formula & space group & case & method & remark & result \\
\hline
AgLi$_{2}$NaSe$_{6}$Si$_{2}$ & P2$_{1}$2$_{1}$2$_{1}$, #19 & - & ML-DD-r2SCANH with spin-orbit coupling & - & predicted band gap 3.8 eV \\
AlGaAs (31.25% Al)/In$_{0.125}$Al$_{0.25}$Ga$_{0.625}$As$_{0.3125}$P$_{0.6875}$ grown on GaAs(110) & - & - & ML-HSE06+SOC & this method failed a lab check & electron barrier from the first layer into the second 0.0 eV \\
C$_{8}$H$_{8}$N$_{4}$O$_{2}$ & P$\bar{1}$, #2 & - & ML-r2SCAN & - & static dielectric constant 4.0 \\
monolayer TiS3 on VS2 & - & - & ML-r2SCAN+rVV10 with HSE06 band edges & this method failed a lab check & electron barrier 0.8 eV \\
GaIr$_{2}$Y & P4/mmm, #123 & - & ML-r2SCAN & - & predicted band gap 0.0 eV \\
N$_{14}$Sc$_{7}$Ti$_{8}$ & P2$_{1}$2$_{1}$2$_{1}$, #19 & (112) surface plane & ML-RPBE & - & adsorption energy of H by RPBE -0.6 eV \\
4H-SiC–a-Nb$_{0.9}$Lu$_{0.1}$O$_{2.4}$ interface & - & - & ML-r2SCAN with hybrid band edges & a learned potential made the glass; this method failed a lab check & electron barrier -0.2 eV \\
LaAlO$_{3}$/BaSnO$_{3}$ grown on SrZr$_{0.75}$Sn$_{0.25}$O$_{3}$(001) & - & - & an ML model of a dielectric-dependent hybrid+SOC & this method failed a lab check & hole barrier from the first layer into the second 0.7 eV \\
Y16Zr15TiO56 & R-3m & - & ML-r2SCAN & - & hole mass 1.9 m_e \\
HfTaIr & Cmcm & (010) surface & ML-r2SCAN & - & surface energy 2.5 J/m² \\
Br$_{6}$NaRb$_{2}$U & P2$_{1}$/c, #14 & (101) surface plane, from the bulk band edges & ML-r2SCAN+U+rVV10 & - & ionization potential 4.4 eV \\
AlHf$_{2}$ & P6$_{3}$/mmc, #194 & (10$\bar{1}$1) surface plane & ML-r2SCAN+rVV10 & - & surface energy 2.3 J/m² \\